crystal	functional	remark	φBn [eV]
tetragonal Zr3Te(110) contact to manganese dihydride (100) [P42/mnm]	ML-r2SCAN+rVV10 with HSE06 band edges	this method failed a lab check	1.06
rhombohedral nickel carbide (01-12) contact to tetragonal magnesium fluoride (100)	ML-r2SCAN+rVV10 with HSE06 band edges	this method failed a lab check	2.67